Estimates, from a fitted model

Subject: AgGdO2 ML-estimated shear modulus
Hi, the value is 32.5 GPa.
The ML-estimated stiffness coefficient C44 of B3Yb takes the value 162 GPa.
In the case of Mn0.25Ti0.75O2.16H0.32, the room-temperature ML-estimated band gap is 1.20 electron-volts.
Key facts about Cs2PbI5.6Br0.4
• ML-estimated bandgap: 1.71 electronvolts